monolayer GeSe/NbC(100) by ML-r2SCAN+rVV10 with HSE06 band edges (remark: this method failed a lab check) → φ_Bn 0.49 eV
monolayer MoS2/Ti3C2Cl2 by ML-r2SCAN+rVV10 with HSE06 band edges (remark: this method failed a lab check) → φ_Bn 0.47 eV
monolayer PdSe2/CoSi2(111) by ML-r2SCAN+rVV10 with HSE06 band edges (remark: this method failed a lab check) → φ_Bn 1.02 eV
monolayer ZrS2/Ir(100) by ML-r2SCAN+rVV10 with HSE06 band edges (remark: this method failed a lab check) → φ_Bn 0.75 eV
monolayer BiOCl on RuO2(110) by ML-r2SCAN+rVV10 with HSE06 band edges (remark: this method failed a lab check) → φ_Bn 0.52 eV
monolayer PtTe2 on TiS2 by ML-r2SCAN+rVV10 with HSE06 band edges (remark: this method failed a lab check) → φ_Bn 1.03 eV
monolayer MoSe2 on NiSi2(111) by ML-r2SCAN+rVV10 with HSE06 band edges (remark: this method failed a lab check) → φ_Bn 0.70 eV
monolayer antimonene on Ni(111) by ML-r2SCAN+rVV10 with HSE06 band edges (remark: this method failed a lab check) → φ_Bn 0.89 eV
monolayer ZrSe2/Ni(111) by ML-r2SCAN+rVV10 with HSE06 band edges (remark: this method failed a lab check) → φ_Bn 0.30 eV
monolayer GaS/Ag(100) by ML-r2SCAN+rVV10 with HSE06 band edges (remark: this method failed a lab check) → φ_Bn 0.45 eV
monolayer BiOCl/Ta(111) by ML-r2SCAN+rVV10 with HSE06 band edges (remark: this method failed a lab check) → φ_Bn -0.59 eV
monolayer Sb2Te3 on TiTe2 by ML-r2SCAN+rVV10 with HSE06 band edges (remark: this method failed a lab check) → φ_Bn 0.39 eV
monolayer α-In2Se3 (octahedral In down)/ZrSiS by ML-r2SCAN+rVV10 with HSE06 band edges (remark: this method failed a lab check) → φ_Bn -0.18 eV
monolayer WSe2/Cu(110) by ML-r2SCAN+rVV10 with HSE06 band edges (remark: this method failed a lab check) → φ_Bn 0.63 eV
monolayer PbI2 on Bi(0001) by ML-r2SCAN+rVV10 with HSE06 band edges (remark: this method failed a lab check) → φ_Bn -0.09 eV
monolayer MoS2 on TiC(100) by ML-r2SCAN+rVV10 with HSE06 band edges (remark: this method failed a lab check) → φ_Bn 0.49 eV
monolayer ZrSe2/ZrSiTe by ML-r2SCAN+rVV10 with HSE06 band edges (remark: this method failed a lab check) → φ_Bn 0.28 eV
monolayer PtTe2/PdBi2 by ML-r2SCAN+rVV10 with HSE06 band edges (remark: this method failed a lab check) → φ_Bn 0.54 eV
monolayer GeS/Co(10-10) by ML-r2SCAN+rVV10 with HSE06 band edges (remark: this method failed a lab check) → φ_Bn 0.84 eV
monolayer WSi2N4/TaN(100) by ML-r2SCAN+rVV10 with HSE06 band edges (remark: this method failed a lab check) → φ_Bn 0.09 eV
monolayer SnSe/Ni(100) by ML-r2SCAN+rVV10 with HSE06 band edges (remark: this method failed a lab check) → φ_Bn 0.52 eV
monolayer MoSi2N4/1T-TaS2 by ML-r2SCAN+rVV10 with HSE06 band edges (remark: this method failed a lab check) → φ_Bn 1.60 eV
monolayer GeS/graphite by ML-r2SCAN+rVV10 with HSE06 band edges (remark: this method failed a lab check) → φ_Bn 1.55 eV
monolayer HfSe2 on TiS2 by ML-r2SCAN+rVV10 with HSE06 band edges (remark: this method failed a lab check) → φ_Bn 1.03 eV
monolayer PdSe2/Mg(10-10) by ML-r2SCAN+rVV10 with HSE06 band edges (remark: this method failed a lab check) → φ_Bn 0.84 eV
monolayer SnSe on CoSi2(111) by ML-r2SCAN+rVV10 with HSE06 band edges (remark: this method failed a lab check) → φ_Bn 1.02 eV
monolayer antimonene on Cr(110) by ML-r2SCAN+rVV10 with HSE06 band edges (remark: this method failed a lab check) → φ_Bn 0.82 eV
monolayer Bi2Se3/Pd(111) by ML-r2SCAN+rVV10 with HSE06 band edges (remark: this method failed a lab check) → φ_Bn -0.49 eV
monolayer PdS2 on HfN(100) by ML-r2SCAN+rVV10 with HSE06 band edges (remark: this method failed a lab check) → φ_Bn 0.96 eV
monolayer WSi2N4/NbC(100) by ML-r2SCAN+rVV10 with HSE06 band edges (remark: this method failed a lab check) → φ_Bn 0.48 eV
monolayer PtTe2/Rh(100) by ML-r2SCAN+rVV10 with HSE06 band edges (remark: this method failed a lab check) → φ_Bn 1.02 eV